Crystal; Symmetry; System; Theory; Remark; Result
Hf2N3Ti5; R-3m, no. 166; -; ML-r2SCAN; -; magnetic moment per atom 0.001 μB per atom
Ni2In on SiGe(110); -; -; ML-r2SCAN with HSE06 band edges; this method failed a lab check; ΦBp 0.32 eV
Si (001) contacted by Ti2Pd3; -; -; ML-r2SCAN with HSE06 band edges; this method failed a lab check; ΦBp 0.61 eV
antimony pentasulfide; C2/m, no. 12; (1 0 0) surface plane; ML-r2SCAN; -; predicted surface band gap 1.28 eV
AgCl3Cs2; Pnma, no. 62; -; ML-r2SCAN+rVV10; -; vibrational free energy at 298 K -70 meV per atom
Os2ScZr; Pmmm, no. 47; -; ML-r2SCAN; -; plasma frequency along the direction where it is lowest 5.92 eV
BiO6Y3; R-3, no. 148; -; ML-r2SCAN + SOC; -; r2SCAN+SOC band gap 2.62 eV
Ba2LaAlS5; Cmc21; -; ML-r2SCAN+rVV10 shifted to the HSE06 gap; -; Δn at 589 nm 0.051
AlGe4Ni; C2/c, no. 15; -; ML-r2SCAN; -; width of the hyperbolic frequency range 0.000 eV
RaCdAsF; P4/nmm; -; ML-r2SCAN; -; E_ZPE 24.0 meV per atom
Cs3S3ScSe3Y2; Cm, no. 8; -; ML-r2SCAN; -; E 62 GPa
Cu3Mg2Sr6Ta; I4/mcm, no. 140; -; ML-r2SCAN+rVV10; -; L* 81.3
GaMnSe2; I4/mcm, no. 140; -; ML-r2SCAN+rVV10; -; dielectric loss factor ε″ at 633 nm wavelength 1.2
C18H28N2O2; P-1; -; ML-r2SCAN + SOC; -; CB spin splitting 0.0 meV
AlGa2Hf4Ni; P4/mmm, no. 123; -; ML-r2SCAN; -; interband imaginary permittivity ε″ at 1.5 eV 24.1
dinickel nitride; P4/mmm, no. 123; -; ML-r2SCAN+rVV10; -; magnetic moment per atom 0.001 μB per atom
Sn2Ca2Te2SeO; Pmc21; -; ML-optB86b-vdW; -; density 5.21 g/cc
MgMoO6W; P1, no. 1; -; ML-r2SCAN+U; -; vibrational free energy at 100 K 71.3 meV per atom
DyO3Tl3; P63/m, no. 176; -; ML-r2SCAN; -; electron polaron mass 0.56 mₑ
AgBiF4; P3121, no. 152; -; ML-r2SCAN; -; effective mass of holes in the a–b plane 18.7 mₑ
Al2AuB7Ti3; P1, no. 1; -; ML-r2SCAN; -; elastic tensor component C33 380 GPa
F6NaNiTl; P42nm, no. 102; -; ML-r2SCAN+U; -; in-plane electron effective mass m*ab 0.67 mₑ
Sc2Ni2Si; Immm; -; ML-r2SCAN; -; maximum Drude plasma frequency 5.08 eV
trigonal Ta2C (01-11)/hexagonal WC (11-20), coincidence cell 2; -; -; ML-r2SCAN+rVV10; -; work function of Ta2C minus that of WC -0.22 eV